{"formula": "largely disordered SrZr/a-HfO2 interface", "xc": "ML-r²SCAN", "remark": "a learned potential made the glass; this method failed a lab check", "effective work function of the metal on the dielectric [eV]": 3.29}
{"formula": "orthorhombic ZnSiN2(010) deposited on fcc Cu(100), lattice match 4", "xc": "ML-r²SCAN+rVV10", "remark": "this method failed a lab check", "work of separation [J/m²]": 2.15}
{"formula": "NaCa2BiCl6", "sg": "R3, rhombohedral", "xc": "ML-r²SCAN+rVV10", "estimated energy band gap [eV]": 2.83}
{"formula": "Ti6Sn2N", "sg": "Fm-3m, cubic", "xc": "ML-GGA-PBEsol", "ρ(300 K) [μΩ-cm]": 122}
{"formula": "Li12Ti4V2CoN13", "sg": "Cmc21, orthorhombic", "case": "Va(N) (q = 0), μ_N at the N-rich limit", "xc": "ML-r²SCAN", "formation enthalpy [eV]": 3.07}
{"formula": "amorphous In11Te46Se43", "xc": "ML-r²SCAN with HSE06's shift", "remark": "a learned potential made the glass; this method failed a lab check", "estimated optical band gap Eg from the Tauc plot [eV]": 0.72}
{"formula": "K3CaTeBrCl2", "sg": "Pca21, orthorhombic", "xc": "ML-r²SCAN+rVV10", "E_form [eV per atom]": -2.06}
{"formula": "Sn4WSiO9", "sg": "I-4", "case": "(110) surface", "xc": "ML-r²SCAN", "IP [eV]": 5.67}
{"formula": "In0.375Ga0.625As0.8125Sb0.1875/Al0.9375Ga0.0625As0.8125Sb0.1875 interface (substrate: InP(001))", "xc": "ML-HSE06 with spin–orbit coupling", "remark": "this method failed a lab check", "ΔEc (Al0.9375Ga0.0625As0.8125Sb0.1875 relative to In0.375Ga0.625As0.8125Sb0.1875) [eV]": 0.61}
{"formula": "K2VF5", "sg": "Immm, orthorhombic", "xc": "ML-r²SCAN+U and HSE06", "ε(0)": 5.93}
{"formula": "Ta(110) on Si3N4(10−10) (β-silicon nitride structure)", "xc": "ML-r²SCAN+rVV10 with HSE06 band edges", "ΦBn [eV]": 3.05}
{"formula": "U2Tl8Te5Se5", "sg": "P3, trigonal", "xc": "ML-HSEsol", "E_form [eV per atom]": -0.63}
{"formula": "AcHg2", "sg": "P6/mmm, hexagonal", "xc": "ML-r²SCAN, quasi-harmonic to first order", "αV/3 at 300 K (r2SCAN) [ppm/°C]": 18.5}
{"formula": "In0.3125Ga0.6875As0.3125Sb0.6875/HgSe on InAs(001)", "xc": "ML-HSE06 with spin–orbit coupling", "remark": "this method failed a lab check", "ΔEc (HgSe relative to In0.3125Ga0.6875As0.3125Sb0.6875) [eV]": -0.89}
{"formula": "MnAu3", "sg": "P63/m, hexagonal", "xc": "ML-r²SCAN", "ρ(300 K) [μΩ-cm]": 10.3}
{"formula": "Bi", "sg": "R-3m, rhombohedral", "case": "isolated Ag impurity", "xc": "ML-r²SCAN+rVV10", "solution enthalpy referenced to the pure solute element [eV]": 1.09}
{"formula": "CuMgCrTe3 (11-20)", "sg": "P3m1, trigonal", "xc": "ML-r²SCAN+rVV10", "E_surf [J/m²]": 0.63}
{"formula": "LuSc2TcC4", "sg": "Immm, orthorhombic", "xc": "ML-r²SCAN", "E_form [eV per atom]": -0.53}
{"formula": "Fm-3m PrN(100) on I-42d CuInSe2(110)", "xc": "ML-r²SCAN+rVV10 with HSE06 band edges", "remark": "4f levels left out", "ΔEv (PrN relative to CuInSe2) [eV]": -0.05}
{"formula": "In0.875Ga0.125As/In0.5625Ga0.4375As0.8125Sb0.1875 on GaSb(001)", "xc": "ML-HSE06 with spin–orbit coupling", "remark": "this method failed a lab check", "ΔEc (In0.5625Ga0.4375As0.8125Sb0.1875 relative to In0.875Ga0.125As) [eV]": 0.12}
{"formula": "La3YIr8 (20-21)", "sg": "P31m, trigonal", "xc": "ML-r²SCAN", "electron work function [eV]": 3.29}
{"formula": "Ta3NbNi12", "sg": "P4/mmm", "xc": "ML-r²SCAN", "estimated energy band gap [eV]": 0.00}
{"formula": "BaTcH9", "sg": "Cmcm, orthorhombic", "xc": "ML-r²SCAN", "E_form [eV per atom]": -0.31}
{"formula": "Co(0001)/YAlO3(001)", "xc": "ML-r²SCAN+rVV10 with HSE06 band edges", "ΦBn [eV]": 3.40}